ML-r2SCAN gives an amorphous SiO2–HfO2 dielectric stack incorporating a layer of Ba–Th–O with cation fractions of 75% Ba and 25% Th (remark: a learned potential made the glass; this method failed a lab check; the HfO2 is largely crystalline) a ΔVT of -1.148 V.
ML-r2SCAN predicts that an amorphous SiO2–HfO2 dielectric stack incorporating a layer of Na–Al–O with cation fractions of 75% Na and 25% Al (remark: a learned potential made the glass; this method failed a lab check; the HfO2 is largely crystalline) has a ΔVT of -1.206 V.
ML-r2SCAN gives an amorphous SiO2–HfO2 dielectric stack incorporating a layer of Lu–Zr–O with cation fractions of 50% Lu and 50% Zr (remark: a learned potential made the glass; this method failed a lab check; the HfO2 is largely crystalline) a ΔVT of -0.143 V.
ML-r2SCAN predicts that a-SiO2/a-HfO2 (Sn oxide layer, 10.9×10¹⁴ cations cm⁻²) (remark: a learned potential made the glass; this method failed a lab check; the HfO2 is largely crystalline) has a ΔVT of -0.016 V.
ML-r2SCAN predicts that an amorphous SiO2–HfO2 dielectric stack incorporating a layer of Hg–Ti–O with cation fractions of 50% Hg and 50% Ti (remark: a learned potential made the glass; this method failed a lab check; the HfO2 is largely crystalline) has a ΔVT of -0.571 V.
ML-r2SCAN gives an amorphous SiO2–HfO2 dielectric stack incorporating a layer of Sm–Nb–O with cation fractions of 50% Sm and 50% Nb (remark: a learned potential made the glass; this method failed a lab check; the HfO2 is largely crystalline) a ΔVT of -0.255 V.
ML-r2SCAN gives amorphous SiO2/HfO2 with an oxide layer of 50% Ce and 50% Y, at 10.9×10¹⁴ cations/cm² (remark: a learned potential made the glass; this method failed a lab check; the HfO2 is largely crystalline) a ΔVT of -0.450 V.
ML-r2SCAN gives amorphous SiO2/HfO2 with an oxide layer of 75% Sr and 25% Sc (remark: a learned potential made the glass; this method failed a lab check; the HfO2 is largely crystalline) a ΔVT of -0.958 V.
ML-r2SCAN predicts that amorphous SiO2/HfO2 with an oxide layer of 50% V and 50% Tc (remark: a learned potential made the glass; this method failed a lab check; the HfO2 is largely crystalline) has a ΔVT of -0.218 V.
ML-r2SCAN predicts that amorphous SiO2/HfO2 with an oxide layer of 75% Sn and 25% Zr (remark: a learned potential made the glass; this method failed a lab check; the HfO2 is largely crystalline) has a ΔVT of -0.057 V.
ML-r2SCAN predicts that an amorphous SiO2–HfO2 dielectric stack incorporating a layer of In–Y–O with cation fractions of 50% In and 50% Y (remark: a learned potential made the glass; this method failed a lab check; the HfO2 is largely crystalline) has a ΔVT of -0.263 V.
ML-r2SCAN predicts that an amorphous SiO2–HfO2 dielectric stack incorporating a layer of Ba–Ga–O with cation fractions of 75% Ba and 25% Ga (remark: a learned potential made the glass; this method failed a lab check; the HfO2 is largely crystalline) has a ΔVT of -1.064 V.
ML-r2SCAN predicts that an amorphous SiO2–HfO2 dielectric stack incorporating a layer of La–Gd–O with cation fractions of 75% La and 25% Gd (remark: a learned potential made the glass; this method failed a lab check; the HfO2 is largely crystalline) has a ΔVT of -0.608 V.
ML-r2SCAN gives the a-SiO2/sulfur oxide/a-HfO2 heterostructure (remark: a learned potential made the glass; this method failed a lab check; the HfO2 is largely crystalline) a ΔVT of -0.776 V.
ML-r2SCAN predicts that an amorphous SiO2–HfO2 dielectric stack incorporating a layer of Ce–Nb–O with cation fractions of 50% Ce and 50% Nb (remark: a learned potential made the glass; this method failed a lab check; the HfO2 is largely crystalline) has a ΔVT of -0.437 V.
ML-r2SCAN predicts that an amorphous SiO2–HfO2 dielectric stack incorporating a layer of Ba–B–O with cation fractions of 75% Ba and 25% B (remark: a learned potential made the glass; this method failed a lab check; the HfO2 is largely crystalline) has a ΔVT of -1.221 V.
ML-r2SCAN predicts that an amorphous SiO2–HfO2 dielectric stack incorporating a layer of Ge–Nd–O with cation fractions of 50% Ge and 50% Nd (remark: a learned potential made the glass; this method failed a lab check; the HfO2 is largely crystalline) has a ΔVT of -0.316 V.
ML-r2SCAN gives amorphous SiO2/HfO2 with an oxide layer of 75% Ti and 25% Nb (remark: a learned potential made the glass; this method failed a lab check; the HfO2 is largely crystalline) a ΔVT of -0.121 V.
ML-r2SCAN predicts that amorphous SiO2/HfO2 with an oxide layer of 75% Th and 25% Ac (remark: a learned potential made the glass; this method failed a lab check; the HfO2 is largely crystalline) has a ΔVT of -0.461 V.
ML-r2SCAN predicts that amorphous SiO2/HfO2 with a mixed-oxide dipole layer (50% Sc, 50% Ta, 10.9×10¹⁴ cations/cm²) (remark: a learned potential made the glass; this method failed a lab check; the HfO2 is largely crystalline) has a ΔVT of -0.094 V.
ML-r2SCAN gives an amorphous SiO2–HfO2 dielectric stack incorporating a layer of C–W–O with cation fractions of 75% C and 25% W (remark: a learned potential made the glass; this method failed a lab check; the HfO2 is largely crystalline) a ΔVT of -0.447 V.
ML-r2SCAN gives an amorphous SiO2–HfO2 dielectric stack incorporating a layer of Pb–Ba–O with cation fractions of 75% Pb and 25% Ba (remark: a learned potential made the glass; this method failed a lab check; the HfO2 is largely crystalline) a ΔVT of -1.106 V.
ML-r2SCAN predicts that amorphous SiO2/HfO2 with an oxide layer of 50% Ca and 50% La (remark: a learned potential made the glass; this method failed a lab check; the HfO2 is largely crystalline) has a ΔVT of -0.789 V.
ML-r2SCAN predicts that an amorphous SiO2–HfO2 dielectric stack incorporating a layer of Ac–Zr–O with cation fractions of 75% Ac and 25% Zr (remark: a learned potential made the glass; this method failed a lab check; the HfO2 is largely crystalline) has a ΔVT of -0.507 V.
ML-r2SCAN gives an amorphous SiO2–HfO2 dielectric stack incorporating a layer of Ca–Ga–O with cation fractions of 50% Ca and 50% Ga (remark: a learned potential made the glass; this method failed a lab check; the HfO2 is largely crystalline) a ΔVT of -0.456 V.
ML-r2SCAN predicts that an amorphous SiO2–HfO2 dielectric stack incorporating a layer of Sr–Al–O with cation fractions of 75% Sr and 25% Al (remark: a learned potential made the glass; this method failed a lab check; the HfO2 is largely crystalline) has a ΔVT of -0.889 V.
ML-r2SCAN gives an amorphous SiO2–HfO2 dielectric stack incorporating a layer of Dy–Ta–O with cation fractions of 50% Dy and 50% Ta (remark: a learned potential made the glass; this method failed a lab check; the HfO2 is largely crystalline) a ΔVT of -0.175 V.
ML-r2SCAN gives an amorphous SiO2–HfO2 dielectric stack incorporating a layer of Ce–Dy–O with cation fractions of 50% Ce and 50% Dy (remark: a learned potential made the glass; this method failed a lab check; the HfO2 is largely crystalline) a ΔVT of -0.445 V.
ML-r2SCAN gives amorphous SiO2/HfO2 with an oxide layer of 75% Pr and 25% Ta (remark: a learned potential made the glass; this method failed a lab check; the HfO2 is largely crystalline) a ΔVT of -0.454 V.
ML-r2SCAN gives amorphous SiO2/HfO2 with an oxide layer of 50% Ca and 50% Sn (remark: a learned potential made the glass; this method failed a lab check; the HfO2 is largely crystalline) a ΔVT of -0.467 V.
ML-r2SCAN gives an amorphous SiO2–HfO2 dielectric stack incorporating a layer of Ac–Pm–O with cation fractions of 50% Ac and 50% Pm (remark: a learned potential made the glass; this method failed a lab check; the HfO2 is largely crystalline) a ΔVT of -0.585 V.
ML-r2SCAN gives an amorphous SiO2–HfO2 dielectric stack incorporating a layer of Ce–Th–O with cation fractions of 75% Ce and 25% Th (remark: a learned potential made the glass; this method failed a lab check; the HfO2 is largely crystalline) a ΔVT of -0.470 V.